a-HfO2 with a largely disordered ScY metal gate, with 4.5 O/nm² at the interface was studied in ML-r²SCAN (remark: a learned potential made the glass; this method failed a lab check), where its effective work function equals 3.36 eV.

Within ML-r²SCAN, a neutral Al vacancy in AlO in Pm-3m (aluminum-rich environment) is found to have a defect formation energy of -0.30 eV.

bilayer RuOCl2 was studied in ML-r2SCAN+rVV10 (remark: this method failed a lab check), where its work of separation equals 0.270 J/m².

Within ML-r2SCAN with HSE06 band edges, Pt3Te4 on an InGaAs2(001) substrate (remark: this method failed a lab check) is found to have an electron barrier of 0.17 eV.

Within ML-r2SCAN on a learned potential's paths, Al vacancy migration in Mn2AlC in P63/mmc (path: the easiest) is found to have a migration barrier of 0.83 eV.

Within an ML model of the study of a defect (r2SCAN, against HSE06's band edges, with one trapped carrier's self-interaction removed), In on Si's site in GeSiS3 in P21/c (remark: further charges may be stable) is found to have a defect's formation energy in mid-gap, under the growth that favours it of 0.67 eV.

Within ML-HSE06 with spin–orbit coupling, the junction between InxGa1−xAs (x = 0.3125) and In0.3125Al0.6875As0.5625Sb0.4375 (substrate: InP(001)) (remark: this method failed a lab check) is found to have a hole barrier from the first layer into the second of -0.10 eV.

Ba2Ir5Ni4 in Fmmm was studied in ML-r²SCAN, where its plasma frequency equals 3.12 eV.